{"compound": "orthorhombic B2AsP", "space_group": "Cmme, No. 67", "method": "ML-r²SCAN+rVV10", "electron effective mass m* [m_e]": 0.34}